Machine-learning estimates, not calculations

Within estimated HSE06, N at an interstitial site and substitutional Se on the O site side by side in quartz-type GeO2 (remark: shallow levels aren't counted) is found to have a transition level for +2/+1 relative to the VBM of 1.43 eV.

The Ga_Sn-Re_Sn complex in rutile SnO2 was studied in estimated HSE06 (remark: shallow levels aren't counted), where its +2/+1 transition level relative to the CBM (downward) equals 0.75 eV.

Within estimated r2SCAN, the interstitial Al atom in the +3 charge state in MoS2 [P63/mmc] (bulk 2H) is found to have a migration barrier of 1.26 eV.

Within ML-predicted HSE06, a complex of the Zn-on-Ca substitution and an extra C atom between lattice sites at nearest-neighbour separation in fluorite CaF2 (remark: shallow levels aren't counted) is found to have a transition level above valence band (+4/+2) of 2.6 eV.

A nearest-neighbor pair of an In_i interstitial and titanium replacing an indium atom in bixbyite In2O3 was studied in ML-estimated HSE06, where its binding energy of the neutral pair equals 0.18 eV.

The -1 state of the interstitial Au atom in germanium was studied in ML-r2SCAN, where its diffusion barrier equals 0.53 eV.

Within estimated HSE06, the nearest-neighbour pair of the As-on-Si substitution and an interstitial Mn atom in silicon (remark: shallow levels aren't counted) is found to have a thermodynamic charge transition level (+2/+1) from the valence band of 0.58 eV.

The first-neighbour pair formed by the Mg-on-C substitution and Ti at a site normally held by C in C [Fd-3m] was studied in surrogate HSE06 (remark: shallow levels aren't counted), where its position of the +2/+1 level above the VBM equals 0.46 eV.

Nb in place of one Zn atom next to a H interstitial in wurtzite ZnO was studied in ML-predicted HSE06 (remark: shallow levels aren't counted), where its (+3/+2) level measured from the valence band maximum equals 1.52 eV.

In at a site normally held by Zr in the first coordination shell of the B_Zr substitutional defect in monoclinic ZrO2 [P21/c] was studied in ML-predicted HSE06, where its binding energy, neutral complex from neutral partners equals 1.22 eV.

Within ML-estimated HSE06, a single Pd atom replacing C paired with the F_i defect at nearest-neighbour distance in 4H-SiC [P63mc] is found to have a binding energy of the pair in charge state -1 of 0.98 eV.

Within ML-predicted HSE06, the first-neighbour pair formed by one Mn atom in an interstitial position and Li at an interstitial site in hexagonal La2O3 [P-3m1] is found to have a neutral binding energy of 1.07 eV.

The interstitial Sn atom carrying total charge 0 in In0.5Ga0.5As, with In and Ga in alternate (001) planes (the real alloy is mostly random) was studied in ML-estimated HSE06, where its migration energy equals 0.6 eV.

Within ML-estimated HSE06, Ti on the Al sublattice immediately neighbouring B substituting for Al in α-Al2O3 is found to have a fixed-charge binding energy (q = +2) of 0 eV.

Within ML-estimated HSE06, an extra Co atom between lattice sites immediately neighbouring one Ba atom in place of a host Hf atom in m-HfO2 (remark: shallow levels aren't counted) is found to have a 0/-1 ionization level above the VBM of 3.27 eV.

Within ML-estimated r2SCAN, the F interstitial in charge state +1 in WS2 [P63/mmc] (bulk 2H) is found to have a migration enthalpy of 1.35 eV.